Approximate values from a learned model for known or invented materials:

ML-r2SCAN+U run on Pd2CrTaO6 (#146) finished: electron mass (in the ab plane) = 1.93 m_e
ML-r2SCAN+rVV10 run on MgZnS2 (R3m) finished: electron mass (in the ab plane) = 0.229 m_e
ML-r2SCAN+rVV10 run on RbCaDyBr6 (#163) finished: electron mass (in the ab plane) = 5.6 m_e
ML-r2SCAN run on HfGe4S8 (#194) finished: electron mass (in the ab plane) = 0.66 m_e